# Learned estimates of DFT results for known or invented materials

YIrAs in P-62m, neutral Y vacancy, Y-rich | ML-DFT-r2SCAN | E_form: 3.4 eV
Gd7Ti5O20 in C2/c, neutral Ti vacancy, Ti-rich | ML-DFT-r2SCAN | E_form: 4.1 eV
Mn1 Sc1 Se3 in R-3, neutral vacant Se site, Se-rich | ML-DFT-r2SCAN | E_form: 1.6 eV
As3 Cd2 V1 in Cmc21, neutral vacant As site, As-rich | ML-DFT-r2SCAN | E_form: 2.1 eV
N9 Nb5 Sn1 V4 in P4/mmm, neutral vacant Sn site, Sn-rich | ML-DFT-r2SCAN | E_form: -0.6 eV
K3 O4 V1 in I-42m, neutral vacant O site, O-rich | ML-r²SCAN+U | E_form: 5.4 eV
O5 Ru1 V1 in Cm, neutral vacant O site, O-rich | ML-r²SCAN+U | E_form: 1.2 eV
As4 Cu3 Pr3 in Pbam, neutral vacant Cu site, Cu-rich | ML-r²SCAN+rVV10 | E_form: 0.3 eV
Be4AlC2P in P-6m2, neutral Al vacancy, Al-rich | ML-DFT-r2SCAN | E_form: 3.0 eV
Bi3La5O12 in Ia-3d, neutral O vacancy, O-rich | ML-PBE0 | E_form: 3.9 eV
Ag1 Rh1 Yb1 in P4/mmm, neutral vacant Yb site, Yb-rich | ML-DFT-r2SCAN | E_form: 3.3 eV
La2Rh2Al in P4/mbm, neutral La vacancy, La-rich | ML-DFT-r2SCAN | E_form: 2.8 eV
Cu1 Ge1 Sc1 in F-43m, neutral vacant Cu site, Cu-rich | ML-DFT-r2SCAN | E_form: 0.8 eV
N34 Nb3 Sr19 Zn13 in I-4m2, neutral vacant N site, N-rich | ML-DFT-r2SCAN | E_form: -0.5 eV
Cu3 Hf1 S4 in I-42m, neutral vacant Cu site, Cu-rich | ML-DFT-r2SCAN | E_form: 1.3 eV
wurtzite-stannite Ag2ZnGeS4, neutral vacant S site, S-rich | ML-DFT-HSE06 | E_form: 1.9 eV